| formula | symmetry | theory | remark | minimum lattice thermal conductivity [W/(m K)] |
|---|---|---|---|---|
| BaAuBr$_5$ | P$\bar{1}$ | ML-r²SCAN | - | 0.240 |
| Gd$_3$Co$_2$Ge$_4$ | C2/m | ML-r²SCAN | probably metallic, and in good metals electrons carry most of the heat | 0.746 |